Surrogate-model predictions (not simulated directly)

* amorphous Ga₃₅Ge₂₀Si₇Te₃₈: an ML model of a learned potential mass per unit volume 4.98 g/cm³
* amorphous Sb₂₀Sc₈S₇₂: an ML model of a learned potential mass per unit volume 3.29 g/cm³
* amorphous Ge₁₅Se₇₈Te₇: an ML model of a learned potential mass per unit volume 4.16 g/cm³
* amorphous Si₀.₈₈Al₀.₁₂O₁.₀₃₁N₀.₆₀₆: an ML model of a learned potential mass per unit volume 2.64 g/cm³
* amorphous Ga₇Al₇Se₇₃Sb₁₃: an ML model of a learned potential mass per unit volume 4.58 g/cm³
* amorphous Ge oxynitride with 17% N: an ML model of a learned potential mass per unit volume 3.54 g/cm³
* amorphous As₂₃Ge₈Sb₆₃Ga₆: an ML model of a learned potential mass per unit volume 5.63 g/cm³
* amorphous 59Al₂O₃-41La₂O₃ (mol%): an ML model of a learned potential mass per unit volume 4.53 g/cm³
* amorphous Si₄₄As₁₄Se₄₂: an ML model of a learned potential mass per unit volume 3.37 g/cm³
* amorphous 59.1SrO-37.3SiO₂-3.6La₂O₃ (mol%): an ML model of a learned potential mass per unit volume 4.03 g/cm³
* amorphous As₂₁Te₆₃Se₁₆: an ML model of a learned potential mass per unit volume 5.36 g/cm³
* amorphous Al₀.₆Y₀.₂₁Mg₀.₁₉O₀.₇₆₂N₀.₄₂₉: an ML model of a learned potential mass per unit volume 3.56 g/cm³
* amorphous S84Mg16 oxynitride with 37% N: an ML model of a learned potential mass per unit volume 3.14 g/cm³
* amorphous Ge₄₃Ga₁₁Si₉S₃₇: an ML model of a learned potential mass per unit volume 3.68 g/cm³
* amorphous Si63Ti23Dy9La5 oxynitride with 6% N: an ML model of a learned potential mass per unit volume 3.21 g/cm³
* amorphous Si₀.₄Ta₀.₃₆Mg₀.₂Y₀.₀₄O₁.₇₃₄N₀.₁₅₁: an ML model of a learned potential mass per unit volume 4.75 g/cm³
* amorphous Si61Al34Y5 oxide: an ML model of a learned potential mass per unit volume 2.49 g/cm³
* amorphous Ge₁₂Si₁₂Ga₅Te₇₁: an ML model of a learned potential mass per unit volume 4.95 g/cm³
* amorphous Si28Ga12Ge7Se53: an ML model of a learned potential mass per unit volume 3.78 g/cm³
* amorphous 67Ga₂O₃-33Al₂O₃ (mol%): an ML model of a learned potential mass per unit volume 3.89 g/cm³
* amorphous As23Si8Te69: an ML model of a learned potential mass per unit volume 5.26 g/cm³
* amorphous Sb₁₃Ge₂₁Se₄₈Te₁₈: an ML model of a learned potential mass per unit volume 4.70 g/cm³
* amorphous 55.1SiO₂-23.2Ta₂O₅-21.7La₂O₃ (mol%): an ML model of a learned potential mass per unit volume 5.37 g/cm³
* amorphous Sb₁₀Si₁₁Se₅₈S₂₁: an ML model of a learned potential mass per unit volume 3.66 g/cm³
* amorphous 40.8Y₂O₃-47.9SiO₂-11.3SrO (mol%): an ML model of a learned potential mass per unit volume 4.30 g/cm³
* amorphous Si₀.₇₁Sr₀.₁₉Ta₀.₁O₀.₉₃N₀.₆₂: an ML model of a learned potential mass per unit volume 3.70 g/cm³
* amorphous Al83Si17 oxide: an ML model of a learned potential mass per unit volume 2.82 g/cm³
* amorphous Sb₂₃Ga₁₂Ge₈Te₃₈S₁₉: an ML model of a learned potential mass per unit volume 5.22 g/cm³
* amorphous Ge₂₄Sb₁₂Te₆₄: an ML model of a learned potential mass per unit volume 5.60 g/cm³
* amorphous 87.6SiO₂-6.7Y₂O₃-5.6Al₂O₃ (mol%): an ML model of a learned potential mass per unit volume 2.55 g/cm³
* amorphous Ta66Si15Ti11Y8 oxide: an ML model of a learned potential mass per unit volume 5.69 g/cm³
* amorphous Si58Al42 oxynitride with 21% N: an ML model of a learned potential mass per unit volume 2.65 g/cm³